Estimated by a model fitted to DFT

crystal & symmetry & case & method & remark & result \\
\hline
monoclinic HfO2 & - & Ta_Hf-K_i complex & ML-estimated HSE06 & - & binding energy for Ta_Hf(-1) + K_i(0) → Ta_Hf–K_i(-1) 0.47 eV \\
zinc-blende BN & - & nearest-neighbor pair of the N vacancy and a Mg_B substitution & ML-estimated HSE06 & - & complex binding energy with E_F at the valence band's top 3.73 eV \\
SiGe, ordered as zinc blende (the real alloy is random) & - & extra Si atom between lattice sites adjacent to Ag at a site normally held by Ge & ML-HSE06 & - & binding energy of the pair in charge state +1 2.28 eV \\
monoclinic ZrO2 & P21/c & interstitial Cu atom with Si occupying one Zr site as its nearest neighbour & ML-predicted HSE06 & shallow levels aren't counted & transition level above valence band (+1/-1) 4.3 eV \\
wurtzite AlN & P63mc & Ga_N-V_N complex & ML-HSE06 & - & binding energy (attraction positive) for Ga_N(-1) + v_N(0) → Ga_N–v_N(-1) 2.02 eV \\
β-Si3N4 & - & nearest-neighbour configuration of the Y-on-Si substitution and the S-on-N substitution & surrogate HSE06 & shallow levels aren't counted & location of ε(+2/+1) above the valence band edge 0.01 eV \\
diamond-cubic Ge & Fd-3m & Si_Ge-Cu_i complex & estimated HSE06 & - & complex binding energy with E_F at the valence band's top 0.04 eV \\
theta-Al2O3 & - & In on the Al sublattice directly beside the Si-on-O substitution & ML-HSE06 & - & binding energy of the pair in charge state 0 0.32 eV \\
C-type Sc2O3 & - & Mg-on-Sc substitution as a nearest neighbour of a single Fe interstitial & ML-HSE06 & - & binding energy (Fermi level at mid-gap) 0.67 eV \\
wurtzite ZnO & - & nearest-neighbour pair of the C-on-O substitution and a single Si atom replacing Zn & surrogate HSE06 & shallow levels aren't counted & (+2/+1) level measured from the valence band maximum 0.61 eV \\
zinc-blende CdTe & - & Pd interstitial with charge 0 & estimated r2SCAN & - & migration enthalpy 0.4 eV \\
anatase TiO2 & - & As_O-Cl_O pair & ML-predicted HSE06 & - & binding energy (positive if they attract) (As_O(+1) + Cl_O(+1) → As_O–Cl_O(+2)) 0.38 eV \\
bixbyite In2O3 & - & nearest-neighbor pair of substitutional W on the In sublattice and Ga at an O site & surrogate HSE06 & shallow levels aren't counted & ε(+2/+1) above the valence band maximum 2.5 eV \\
zinc-blende InP & F-43m & interstitial copper beside arsenic in place of one indium atom & ML-HSE06 & - & binding energy of the +2 complex -0.14 eV \\
4H-SiC & P63mc & complex of C substituting for Si and substitutional Pd on the C sublattice & surrogate HSE06 & - & binding energy associated with C_Si(0) + Pd_C(-1) → C_Si–Pd_C(-1) 2.15 eV \\
wurtzite GaN & - & Ag atom at an interstitial site in the +1 charge state & ML-HSE06 & - & kinetic barrier to long-range diffusion 0.83 eV \\
wurtzite BeO & - & Ga_Be substitutional defect as a nearest neighbour of a single N atom replacing O & ML-predicted HSE06 & shallow levels aren't counted & +2/+1 charge-state transition energy above the VBM 0.34 eV \\
Si-I & - & single O interstitial immediately neighbouring Ni at an interstitial site & surrogate HSE06 & - & complex binding energy, Ni_i(0) + O_i(0) → Ni_i–O_i(0) 0.36 eV \\
cassiterite (SnO2) & - & complex of hafnium on the tin site and indium substituting for tin & ML-HSE06 & - & binding energy (positive if they attract) (Fermi level at the conduction band's bottom) 0.11 eV \\
zinc-blende ZnTe & - & Hf_Zn-Na_i complex & ML-estimated HSE06 & - & pair binding energy for a Fermi level at the valence band's top -0.59 eV \\
ZnS & - & F(S) diffusing via V(S) in charge state +3, zinc-blende & ML-HSE06 & - & kinetic barrier to long-range diffusion 1.6 eV \\
alpha-quartz SiO2 & - & aluminum replacing a silicon atom next to potassium in place of one silicon atom & surrogate HSE06 & - & pair binding energy at total charge 0 1.89 eV \\
diamond & - & single As atom replacing C in the first coordination shell of a single Sb atom replacing C & ML-estimated HSE06 & - & binding energy (positive if they attract) (As_C(0) + Sb_C(+1) + e⁻ → As_C–Sb_C(0)) -0.34 eV \\
2H-WSe2 & - & nearest-neighbor pair of N in place of one Se atom and substitutional Cd on the W sublattice & ML-estimated HSE06 & shallow levels aren't counted & -2/-3 level, VBM-referenced 1.27 eV \\
monoclinic Ga2O3 & - & Ge on Ga's site next to Sr on Ga's site & ML-predicted HSE06 & shallow levels aren't counted & ε(+1/0) − E_V 0.63 eV \\
zinc-blende GaP & F-43m & 1NN complex of one Al atom in place of a host Ga atom with O on the P sublattice & ML-HSE06 & - & complex binding energy with E_F at the valence band's top 0.41 eV \\
rhombohedral LaAlO3 & R-3c & Mg at a site normally held by Al as a nearest neighbour of the Y_La substitutional defect & ML-HSE06 & - & fixed-charge binding energy (q = 0) 0.14 eV \\
zircon, ZrSiO4 & - & La_Zr substitution beside beryllium on the silicon site & ML-estimated HSE06 & - & stabilization energy of the pair in Be_Si(-2) + La_Zr(-1) → Be_Si–La_Zr(-3) -0.58 eV \\
hexagonal La2O3 & - & Zr in place of one La atom paired with a Cl atom at an interstitial site & estimated HSE06 & - & binding energy (positive if they attract) (between neutral defects) 2.85 eV \\
ceria (CeO2) & - & nearest-neighbour configuration of one Ni atom in an interstitial position and Zr substituting for Ce & surrogate HSE06 & shallow levels aren't counted & thermodynamic +4/+3 level above the valence band 0.75 eV \\
TaN & P-6m2 & B on the Ta site paired with a Ta vacancy, WC-type & ML-r2SCAN & - & hopping barrier for long-range diffusion 3.31 eV \\
crystalline InGaZnO4, with Ga and Zn ordered in rows & - & first-neighbour pair formed by the Li interstitial and Si occupying one Ga site & estimated HSE06 & - & binding energy when E_F lies at mid-gap -0.25 eV \\